Estimates for ideal, clean interfaces

Pm-3m TmAu(110) on P-3m1 Co2AlSi2(01-11); surrogate r²SCAN+rVV10; W_sep: 2.79 J m-2
YSi(001) covered by RuAl(111); surrogate r²SCAN+rVV10; W_sep: 3.9 J m-2
Pm-3m TmIn3(100) on Pnma YF3(010); surrogate r²SCAN+rVV10 (remark: this method failed a lab check: work of separation); W_sep: 0.62 J m-2
Ti2InN(0001) covered by V3Ge(110); surrogate r²SCAN+rVV10; W_sep: 4.23 J m-2
P63/mcm Hf5Si3(0001) on P63/mmc RhTe(10-11); surrogate r²SCAN+rVV10; W_sep: 3.92 J m-2
PtTe(0001) covered by YH2(111); surrogate r²SCAN+rVV10; W_sep: 1.12 J m-2
In2S3(001) covered by BaO(100); surrogate r²SCAN+rVV10; W_sep: 0.88 J m-2
NbIr(101) covered by Pt3Ge(211); surrogate r²SCAN+rVV10; W_sep: 4.32 J m-2
P-6m2 WC(11-20) on P2/c NiWO4(120); surrogate r²SCAN+rVV10 (remark: this method failed a lab check: work of separation); W_sep: 2.22 J m-2
ScGe(010) covered by LaRu2(110); surrogate r²SCAN+rVV10; W_sep: 2.86 J m-2
Hf3AlN(021) covered by Cu3Ge(100); surrogate r²SCAN+rVV10; W_sep: 3.42 J m-2
Ca3WO6(010) covered by Y3Ge4(001); surrogate r²SCAN+rVV10 (remark: this method failed a lab check: work of separation); W_sep: 1.74 J m-2
LiI(100) covered by YPtSb(100); surrogate r²SCAN+rVV10; W_sep: 0.47 J m-2
InP(111)B covered by Cr2AlC(0001); surrogate r²SCAN+rVV10 (remark: this method failed a lab check: work of separation); W_sep: 3.65 J m-2
KCl(100) covered by ZnP2(001); surrogate r²SCAN+rVV10; W_sep: 0.25 J m-2
LaBO3(101) covered by TiSi(210); surrogate r²SCAN+rVV10 (remark: this method failed a lab check: work of separation); W_sep: 1.09 J m-2
NdAlO3(10-11) covered by InS(010); surrogate r²SCAN+rVV10; W_sep: 0.76 J m-2
Pt(111) covered by HfN(100); surrogate r²SCAN+rVV10; W_sep: 4.36 J m-2
I4/mcm W5Si3(100) on R-3m KHoS2(0001); surrogate r²SCAN+rVV10 (remark: this method failed a lab check: work of separation); W_sep: 0.4 J m-2
BeSe(110) covered by TiSe2(0001); surrogate r²SCAN+rVV10 (remark: this method failed a lab check: work of separation); W_sep: 0.22 J m-2
trigonal La2O3(0001) covered by Ag3AsS4(010); surrogate r²SCAN+rVV10; W_sep: 0.66 J m-2
bcc W(110) covered by MoC(10-10); surrogate r²SCAN+rVV10; W_sep: 6.15 J m-2
SnO2(110) covered by Nb4O5(101); surrogate r²SCAN+rVV10 (remark: this method failed a lab check: work of separation); W_sep: 2.22 J m-2
LaSeF(10-10) covered by ScS(100); surrogate r²SCAN+rVV10 (remark: this method failed a lab check: work of separation); W_sep: 0.66 J m-2
MgCu2(110) covered by Nb3S4(10-10); surrogate r²SCAN+rVV10; W_sep: 1.8 J m-2
YB2(10-11) covered by MgPd(110); surrogate r²SCAN+rVV10; W_sep: 2.19 J m-2
hexagonal MoS2(0001) covered by VIr3(110); surrogate r²SCAN+rVV10 (remark: this method failed a lab check: work of separation); W_sep: 1.76 J m-2
Mg(10-10) covered by IrSi(010); surrogate r²SCAN+rVV10; W_sep: 2.86 J m-2
CuInO2(11-20) covered by Cu3Ge(001); surrogate r²SCAN+rVV10 (remark: this method failed a lab check: work of separation); W_sep: 1.36 J m-2
PbCl2(100) covered by NbP(001); surrogate r²SCAN+rVV10 (remark: this method failed a lab check: work of separation); W_sep: 1.79 J m-2
ZrRh3(100) covered by Mo3Ge(100); surrogate r²SCAN+rVV10; W_sep: 5.08 J m-2
Sr2Sn(001) covered by TmOI(001); surrogate r²SCAN+rVV10; W_sep: 0.58 J m-2